## Ga2Mg2Co (space group Pn-3m)
ML-r2SCAN results
shear modulus G: 43.1 GPa

## (101)-oriented Be₃Al₂P₄ surface (space group I-42m, #121), from the bulk band edges
ML-HSE06 results
ionisation energy: 5.64 eV

## Y₃AgAu₂In₃ (space group P-62m, #189)
ML-r2SCAN results
shear modulus G: 42.8 GPa

## SrY₂Si₃O₁₀ (space group P-1, #2), point defect Li(Sr)
ML-DD-RSH-CAM results
remark: further charges may be stable
transition level ε(0/−) measured from the VBM: 2.63 eV